GaS2 (P1, no. 1) was studied in ML-r2SCAN+rVV10 shifted to the HSE06 gap, where its energy at which direct absorption first reaches 10 per micrometre equals 3.41 eV.
Within ML-r²SCAN, Ti3Ni2AgAu (Cmmm, no. 65) is found to have an energy advantage of parallel spin alignment over the best alternative arrangement of -3 meV per magnetic atom.
Within ML-r²SCAN, LaScZn4 (C2/m) is found to have an absorption cross section per particle volume (C_abs/V) for a small sphere immersed in water, 700 to 1350 nm of 5.47 μm²/μm³.
Ba4As2Te (Fd-3m, no. 227) (T = 300 K) was studied in ML-r2SCAN+rVV10, where its phonon thermal diffusivity Dph equals 1.78 mm²/s.
Ra4ZrTi3O12 (R-3m, no. 166) was studied in ML-r²SCAN, where its DOS effective mass md* of the conduction band equals 2.11 m0.
Ba5Sr5Ag4F24 (P4/mbm) was studied in ML-r2SCAN shifted to the HSE06 gap, where its long-wavelength refractive index equals 1.549.
Within ML-r2SCAN+U shifted to the HSE06 gap, RbBaCr3F12 (C2/c, no. 15) is found to have an Abbe value of 68.
Within ML-r2SCAN+rVV10, the AuSn (10-11) [P63/mmc]/Pd3S (001) [Cmcm] interface is found to have a work function difference (AuSn minus Pd3S) of -0.09 eV.
NaCaH3 (Pm-3m, no. 221) was studied in ML-r²SCAN, where its maximum phonon gap width Δω_max equals 279 1/cm.
AlSe2 (P1) was studied in ML-HSE06, where its R (below Eg) equals 0.179.
Within ML-r²SCAN, Ru2HfZn3 (P4/mmm) is found to have an AU of 1.39.
Mg2RhCuP2 (P-6m2, no. 187) was studied in ML-r²SCAN, where its Im ε_inter at ħω = 3 eV equals 9.8.